ZnScTiHf in F-43m was studied in ML-r2SCAN, where its formation enthalpy equals -0.1 eV atom⁻¹. The (110) surface plane of LiPo$_{4}$Te$_{3}$ in Immm was studied in ML-r2SCAN+rVV10, where its surface formation energy equals 0.3 J m-2.